{"compound": "interface of indium phosphide with Zn₀.₉₃₇₅Mg₀.₀₆₂₅Se, strained to InAs (001)", "method": "ML-HSE06+SOC", "remark": "this method failed a lab check", "ΔEc (Zn₀.₉₃₇₅Mg₀.₀₆₂₅Se relative to InP) [eV]": 0.29}
{"compound": "interface of gallium arsenide with GaAs₀.₇₅Sb₀.₂₅, strained to InP (001)", "method": "ML-HSE06+SOC", "remark": "this method failed a lab check", "ΔEc (GaAs₀.₇₅Sb₀.₂₅ relative to GaAs) [eV]": 0.04}
{"compound": "interface of Al₀.₃₇₅Ga₀.₆₂₅As with Al₀.₆₈₇₅Ga₀.₃₁₂₅As₀.₇₅Sb₀.₂₅, strained to InP (110)", "method": "ML-HSE06+SOC", "remark": "this method failed a lab check", "ΔEc (Al₀.₆₈₇₅Ga₀.₃₁₂₅As₀.₇₅Sb₀.₂₅ relative to Al₀.₃₇₅Ga₀.₆₂₅As) [eV]": 0.49}
{"compound": "interface of In₀.₁₂₅Ga₀.₈₇₅As with magnesium sulfide, strained to Si₀.₆₂₅Ge₀.₃₇₅ (001)", "method": "ML-HSE06+SOC", "remark": "this method failed a lab check", "ΔEc (MgS relative to In₀.₁₂₅Ga₀.₈₇₅As) [eV]": 0.60}